Surrogate-model predictions

compound	functional	remark	work of separation (WoS) [J/m2]
YScO3 (100)/GdTaO4 (001) junction	ML-estimated r2SCAN+rVV10	-	2
Ac (111)/SrPd5 (0001) junction	ML-estimated r2SCAN+rVV10	-	4
P-3m1 TiSe2(0001) on R-3c Al2O3(0001)	ML-estimated r2SCAN+rVV10	this method failed a lab check: work of separation	0.5
InBi (001)/Cu3TaS4 (100) junction	ML-estimated r2SCAN+rVV10	this method failed a lab check: work of separation	0.6